* ordered In0.5Al0.5P (I2_12_12_1), In self-interstitial: ML-DD-RSH-CAM (remark: further charges may be stable) donor level (+1/0) above E_v 2.27 eV
* Ag2MgSnTe4 (I-42m), antisite Mg on the Ag sublattice: ML-r2SCAN+rVV10 with HSE06 band edges (remark: further charges may be stable) donor level (+1/0) above E_v 0.87 eV